Estimates for ideal, clean interfaces

crystal, method, remark, work of interfacial separation [J/m2]
CuS2(100) (Pa-3) on LaOCl(001) (P4/nmm), estimated r2SCAN+rVV10, this method failed a lab check: work of separation, 0.53
Nb3Ge(111) (Pm-3n) on MgAu(111) (Pm-3m), estimated r2SCAN+rVV10, -, 2.75
P63/mmc V2AlC(0001) on R-3c AlF3(01-12), estimated r2SCAN+rVV10, this method failed a lab check: work of separation, 0.94
TiRu(111) (Pm-3m) on ZrSi2(021) (Cmcm), estimated r2SCAN+rVV10, -, 4.6
WC(10-11) (P-6m2) on Ag3Sn(100) (Pmmn), estimated r2SCAN+rVV10, -, 2.76
BaSnO3(110) (Pm-3m) on Bi2OS2(001) (P4/nmm), estimated r2SCAN+rVV10, -, 0.69
I4/mcm Zr2Ni(101) on P63/mmc Mg(0001), estimated r2SCAN+rVV10, -, 2
HfO2(010) (Pbca) on BaTiF6(10-10) (R-3m), estimated r2SCAN+rVV10, -, 1.5